Machine-learning estimates, not calculations

Q: What does ML-predicted r2SCAN+rVV10 give for InGaP2 (112) [P-4m2] [zincblende (110)] covered by AlAs (110) [F-43m]?
A: The work of separation (WoS) is 1.95 J/m2.

Task: estimate the ML-predicted r2SCAN+rVV10 result for Ga3PO7 (11-20) [R3m] covered by Na4OI2 (001) [I4/mmm].
Answer: work of separation (WoS) 0.94 J/m2